Approximate values: calculated results with some random noise added.

As for As incorporated on Ge or Si sites at the boundary between the Si0.75Ge0.25 layer and the underlying Si(110) (sheet concentration of 1.19×10¹⁴ atoms/cm²) (remark: the alloy is an ordered stand-in), the segregation energy E_seg from the Si0.75Ge0.25 interior with approximate DFT-r2SCAN comes out at -0.04 eV.
With the approximate DFT-HSE06 functional, the segregation energy E_seg from the Si0.75Ge0.25 interior for interstitial F at the Si0.75Ge0.25/Si(001) interface (sheet concentration of 1.69×10¹⁴ atoms/cm²) (remark: the alloy is an ordered stand-in) works out to -0.05 eV.
Approximate DFT-r2SCAN E_seg (from bulk Si) for Ge on (110) Si with Ga substitution for either Ge or Si at the interface (sheet concentration of 1.59×10¹⁴ atoms/cm²): -0.5 eV.
As for Te in place of Ge or Si at the interface of Si0.75Ge0.25 on Si(001) (1.69×10¹⁴ per cm²) (remark: the alloy is an ordered stand-in), the E_seg (from bulk Si) with approximate DFT-HSE06 comes out at about -0.1 eV.
Using approximate DFT-r2SCAN, we find that the segregation energy E_seg from the InP interior for Bi replacing As or P at the interface of In0.5Ga0.5As grown on InP(001) (sheet concentration of 0.72×10¹⁴ atoms/cm²) is 0.0 eV.
The approximate DFT-r2SCAN data give the segregation energy E_seg from the GaN interior for the Al0.25Ga0.75N/GaN(0001) heterojunction with an interfacial F interstitial (sheet concentration of 2.85×10¹⁴ atoms/cm²) as about -0.18 eV.
For a system consisting of S in place of As at the interface of In0.5Al0.5As on In0.5Ga0.5As(001) (0.72×10¹⁴ per cm²), the approximate DFT-r2SCAN segregation energy E_seg from the In0.5Ga0.5As interior is 0.05 eV.
If you need the E_seg (from bulk Si) for Ga in place of Ge or Si at the interface of Ge on Si(110) (1.59×10¹⁴ per cm²), approximate DFT-HSE06 gives -0.55 eV.
We consider Tl in place of Ge or Si at the interface of Ge on Si(110) (0.8×10¹⁴ per cm²), for which the approximate DFT-r2SCAN E_seg (from bulk Ge) is about 0.0 eV.
